Ir2Zn5Ga intermetallic (space group Immm, #71), (Zn_Ir + Ir_Zn) defect complex, charge: 0 / ML-r2SCAN meta-GGA / energy cost of swapping two nearby atoms: 0.84 eV
InP2 (space group Pna21), N on P's site / an ML model of the study of a defect (r2SCAN, against HSE06's band edges) (remark: further charges may be stable) / defect formation energy at mid-gap under the most favorable growth conditions: 1.75 eV
Hf6Sc2Mn12Al9V3 (space group I-4m2, #119) / ML-r2SCAN meta-GGA (remark: without LO-TO splitting) / ω_max(Γ): 391 cm^-1
Ba(110) on NaTaO3(120) (orthorhombic perovskite structure) / ML-r2SCAN+rVV10 (remark: this method failed a lab check) / interfacial cleavage energy: 1.32 J/m2